Q: What does ML-DFT-r2SCAN give for orthorhombic Y12Ge5Bi (Immm, no. 71)?
A: The resistivity times mean free path along best axis is 44 ×10⁻¹⁶ Ω m².